Within ML-HSE, K4Hg3Zn3Ge2Se12 in No. 15 is found to have an estimated band gap E_g of 2.0 eV.
Within ML-HSE, CoSBr in Pmmn is found to have an estimated band gap E_g of 0.5 eV.
Within ML-HSE, potassium tetrafluorogallate in No. 123 is found to have an estimated band gap E_g of 7.7 eV.
RbMg4Sc12Ga2As7 in No. 123 was studied in ML-HSE, where its estimated band gap E_g equals 0.0 eV.
Within ML-HSE, Ca2Ru2Pb2I2O7 in No. 12 is found to have an estimated band gap E_g of 1.2 eV.
TlAgAsF9 in No. 1 was studied in ML-HSE, where its estimated band gap E_g equals 2.4 eV.
Within ML-HSE, Zn14H15O22S4Sc3 in No. 2 is found to have an estimated band gap E_g of 3.8 eV.
Within ML-HSE, Ag2Te3O8 in No. 19 is found to have an estimated band gap E_g of 3.1 eV.
Ra3Ca2(AsO4)3F in No. 176 was studied in ML-HSE, where its estimated band gap E_g equals 5.9 eV.
niobium manganese arsenide (NbMnAs) in No. 216 was studied in ML-HSE, where its estimated band gap E_g equals 0.0 eV.
Within an ML model of an optimally tuned hybrid with spin-orbit coupling, Mg3Cu14P4S20 in No. 119 is found to have an estimated band gap E_g of 2.2 eV.
Within ML-HSE, NaLiCaHfF8 in I-4 is found to have an estimated band gap E_g of 9.6 eV.
antimony sulfate in No. 14 was studied in ML-GW (G0W0@r²SCAN), where its estimated band gap E_g equals 7.1 eV.
Within ML-HSE, Fe3H9S2O15 in No. 1 is found to have an estimated band gap E_g of 3.3 eV.
C5H5Se2N3 in P21/m was studied in ML-HSE, where its estimated band gap E_g equals 2.9 eV.
Within ML-HSE, strontium iron oxide (SrFe4O7) in No. 176 is found to have an estimated band gap E_g of 3.4 eV.